Approximate values from a learned model for possibly hypothetical materials (not simulated directly)

ML-r2SCAN run on YTi2Mn in I4/mmm, #139 finished: magnetisation = 0.036 T